Values estimated by a neural network for known or invented materials:

triclinic Cr₂Ni₉Ir (#2) by ML-r²SCAN → estimated energy gap 0.00 eV